Machine-learning estimates, not calculations

With ML-HSE06 hybrid DFT, we obtain for the Zn$_{\mathrm{Ge}}$-Te$_{\mathrm{Ge}}$ associate in Ge a binding energy (positive if they attract) (between neutral defects) of 2.95 eV.